Estimated by a model fitted to DFT

Crystal  Symmetry  System  Functional  Result
h-BN  P6₃/mmc, No. 194  vacancy-Sc pair (V_N–Sc_B)  estimated HSE06 hybrid DFT  Eb (EF at the VBM, positive = bound) 2.69 eV
tetragonal SrTiO3  I4/mcm  Sc on Sr's site next to Zr on Ti's site  ML-HSE06 hybrid DFT  Eb (Sc_Sr¹⁺ + Zr_Ti⁰ → (Sc_Sr–Zr_Ti)¹⁺, positive = bound) -0.08 eV
InGaZnO4  P2/m  Sc on Ga's site next to a vacancy of Zn, an ordered alloy  surrogate HSE06 hybrid DFT  Eb (Sc_Ga⁰ + V_Zn²⁻ → (Sc_Ga–V_Zn)²⁻, positive = bound) 0.11 eV
Si  -  Li-B pair (Liᵢ–B_Si)  ML-HSE06 hybrid DFT  Eb (neutral defects, positive = bound) 1.48 eV
α-Al₂O₃  -  Sr-Ca pair (Sr_Al–Ca_Al)  surrogate HSE06 hybrid DFT  Eb (Ca_Al¹⁺ + Sr_Al¹⁺ → (Ca_Al–Sr_Al)²⁺, positive = bound) 0.81 eV
GaN  -  H-Ga pair (Hᵢ–Ga_N)  ML-predicted HSE06 hybrid DFT  Eb (EF at midgap, positive = bound) 0.7 eV
bixbyite In₂O₃  -  Na-Mo pair (Naᵢ–Mo_In)  ML-HSE06 hybrid DFT  Eb (Mo_In³⁺ + Naᵢ¹⁺ → (Mo_In–Naᵢ)⁴⁺, positive = bound) -1.02 eV
zincblende SiGe  F4̄3m, No. 216  Sn-C pair (Sn_Si–C_Si), an ordered alloy  ML-predicted HSE06 hybrid DFT  Eb (neutral defects, positive = bound) 0.15 eV
diamond-cubic Ge  Fd-3m  Te on Ge's site next to a vacancy of Ge  ML-HSE06 hybrid DFT  Eb (Te_Ge²⁺ + V_Ge¹⁻ → (Te_Ge–V_Ge)¹⁺, positive = bound) 1.75 eV
ZnO  -  Co-N pair (Coᵢ–N_O)  surrogate HSE06 hybrid DFT  Eb (N_O¹⁻ + Coᵢ¹⁺ → (N_O–Coᵢ)⁰, positive = bound) 0.84 eV
zincblende ZnS  -  H-Ti pair (Hᵢ–Ti_Zn)  surrogate HSE06 hybrid DFT  Eb (EF at midgap, positive = bound) 0.48 eV
GaSb  -  K-Co pair (Kᵢ–Coᵢ)  ML-predicted HSE06 hybrid DFT  Eb (Coᵢ¹⁺ + Kᵢ¹⁺ → (Coᵢ–Kᵢ)²⁺, positive = bound) -0.13 eV
beta-Ga2O3  C2/m  interstitial Cl next to interstitial Mn  ML-HSE06 hybrid DFT  Eb (Clᵢ⁰ + Mnᵢ¹⁺ → (Clᵢ–Mnᵢ)¹⁺, positive = bound) 0.61 eV
alpha-quartz GeO2  P3121  As on O's site next to Hf on Ge's site  estimated HSE06 hybrid DFT  Eb (As_O²⁺ + Hf_Ge⁰ → (As_O–Hf_Ge)²⁺, positive = bound) 0.85 eV
monoclinic HfO₂  P2₁/c, No. 14  Zr-As pair (Zr_Hf–As_O)  ML-estimated HSE06 hybrid DFT  Eb (As_O⁵⁺ + Zr_Hf⁰ → (As_O–Zr_Hf)⁵⁺, positive = bound) 0.09 eV
β-Si3N4  P63/m  interstitial C next to interstitial Fe  surrogate HSE06 hybrid DFT  Eb (neutral defects, positive = bound) 1.95 eV